Estimates for ideal, clean interfaces

{"compound": "Pnma Ru2Si(001) on P2/c YTaO4(001)", "method": "estimated r2SCAN+rVV10", "remark": "this method failed a lab check: work of separation", "work per unit area to separate the interface into two free surfaces [J/m2]": 1.2}
{"compound": "cubic LaAlO3(110) on BaNiO3(10-10)", "method": "estimated r2SCAN+rVV10", "work per unit area to separate the interface into two free surfaces [J/m2]": 1}
{"compound": "P21/m Nb2Se3(10-1) on P6/mmm LaZn5(11-21)", "method": "estimated r2SCAN+rVV10", "work per unit area to separate the interface into two free surfaces [J/m2]": 1.1}
{"compound": "SmSF(001) on MgBr2(0001)", "method": "estimated r2SCAN+rVV10", "work per unit area to separate the interface into two free surfaces [J/m2]": 0.2}
{"compound": "NbSe2(0001) on ZrSe3(001)", "method": "estimated r2SCAN+rVV10", "remark": "this method failed a lab check: work of separation", "work per unit area to separate the interface into two free surfaces [J/m2]": 0.3}
{"compound": "TiSb2(112) on ZnO(0001)A", "method": "estimated r2SCAN+rVV10", "remark": "this method failed a lab check: work of separation", "work per unit area to separate the interface into two free surfaces [J/m2]": 1.9}
{"compound": "NaHoS2(0001) on KBiS2(11-20)", "method": "estimated r2SCAN+rVV10", "work per unit area to separate the interface into two free surfaces [J/m2]": 0.5}
{"compound": "V3Sb(110) on GaP(110)", "method": "estimated r2SCAN+rVV10", "remark": "this method failed a lab check: work of separation", "work per unit area to separate the interface into two free surfaces [J/m2]": 3.9}
{"compound": "TmIn3(100) on V3S(100)", "method": "estimated r2SCAN+rVV10", "work per unit area to separate the interface into two free surfaces [J/m2]": 2.9}
{"compound": "Ag3PS4(010) on hexagonal Si3N4(0001)", "method": "estimated r2SCAN+rVV10", "work per unit area to separate the interface into two free surfaces [J/m2]": 1.4}
{"compound": "P21/c Co2Al9(001) on Fd-3m MgRh2O4(100)", "method": "estimated r2SCAN+rVV10", "remark": "this method failed a lab check: work of separation", "work per unit area to separate the interface into two free surfaces [J/m2]": 5.5}
{"compound": "HfRu(111) on Ta(111)", "method": "estimated r2SCAN+rVV10", "work per unit area to separate the interface into two free surfaces [J/m2]": 6.8}
{"compound": "Hf3Si2(111) on NiSi(111)", "method": "estimated r2SCAN+rVV10", "work per unit area to separate the interface into two free surfaces [J/m2]": 3.7}
{"compound": "HfW2(100) on NaRhO2(0001)", "method": "estimated r2SCAN+rVV10", "remark": "this method failed a lab check: work of separation", "work per unit area to separate the interface into two free surfaces [J/m2]": 1.1}
{"compound": "P-6m2 TaN(10-10) on Fm-3m PbSe(111)", "method": "estimated r2SCAN+rVV10", "remark": "this method failed a lab check: work of separation", "work per unit area to separate the interface into two free surfaces [J/m2]": 0.6}
{"compound": "FeNi3(100) on Er(0001)", "method": "estimated r2SCAN+rVV10", "work per unit area to separate the interface into two free surfaces [J/m2]": 4}